# Predictions of a model fitted to DFT for materials that may not exist (not calculations)

When a (111)-oriented cubic Bi₃ScS₆ surface (space group No. 206) is calculated with ML-RPBE, the CH₃ adsorption energy (RPBE) is 1.1 eV.

When trigonal K₃CaGe₂Cl₉ (space group No. 164) is calculated with ML-HSE06, the estimated electronic band gap is 3.6 eV.

We ran ML-HSE06 + SOC on the junction between ZnTe and Hg₀.₁₂₅Zn₀.₈₇₅S₀.₃₇₅Te₀.₆₂₅ on InAs₀.₃₁₂₅P₀.₆₈₇₅(110) (remark: this method failed a lab check) and found that its valence band offset (first layer relative to the second layer) is 0.3 eV.

When triclinic Rb₂Ca₄PdC₈ (space group No. 2) (temperature: 300) is calculated with ML-r2SCAN+rVV10, the direction-averaged phonon thermal conductivity of the isotopically pure crystal at 300 K from the Boltzmann transport equation with r2SCAN is 2.4 W m⁻¹ K⁻¹.

We ran ML-r2SCAN+rVV10 with HSE06 band edges on the YNi₂(110)/CdZnTe₂(100) [zincblende (110)] interface (remark: this method failed a lab check) and found that its ΦBn is 0.5 eV.

When P63/mmc Zr(0001) on Fm-3m KCl(100) is calculated with ML-r2SCAN+rVV10 with HSE06 band edges (remark: this method failed a lab check), the ΦBn is 1.1 eV.

We ran ML-r2SCAN+rVV10 on Rb5CuAs2Au2 (space group C2/m) (temperature: 300) and found that its direction-averaged phonon thermal conductivity of the isotopically pure crystal at 300 K from the Boltzmann transport equation with r2SCAN is 0.6 W m⁻¹ K⁻¹.

We ran ML-r2SCANh on monoclinic HgBe₅Si₆As₁₂ (space group No. 4) and found that its εs is 11.

When non-crystalline (SnO₂)₀.₆₀₅(Ga₂O₃)₀.₁₄₈(In₂O₃)₀.₀₈₆(ZnO)₀.₁₆ is calculated with ML-r2SCAN+rVV10 (remark: a learned potential made the glass), the ΔE_form is -1.8 eV atom⁻¹.

When non-crystalline (ZnO)₀.₇(TiO₂)₀.₃ is calculated with an ML model of a learned potential, the dens. is 4.5 g/cm³.

When non-crystalline Hf₈₀H₂₀ (at.%, 2.191 g/cm3) is calculated with ML-r2SCAN+rVV10 (remark: a learned potential made the glass), the ΔE_form is 0.0 eV atom⁻¹.

We ran ML-r2SCAN on monoclinic YPt₈Co₂ (space group No. 12) and found that its plasma frequency is 3.1 eV.